Surrogate-model predictions

Crystal  Case  Functional  Complex binding energy for Cu_Hf′ + Se_O^{••••••} ⇌ (Cu_Hf-Se_O)^{•••••} (> 0 is attractive) [eV]
monoclinic HfO2  Cu–Se defect pair (CuHf–SeO)  surrogate HSE  4.49